Surrogate-model predictions

monoclinic ZrO2 (P21/c), Ca on Zr's site next to In on Zr's site by ML-estimated DFT-HSE06 (remark: shallow levels aren't counted) => transition level above valence band (-1/-3) 1.67 eV
zincblende Si0.5Ge0.5, Al_Si-Be_Ge, an ordered alloy by ML-estimated DFT-HSE06 (remark: shallow levels aren't counted) => transition level above valence band (-1/-2) 0.29 eV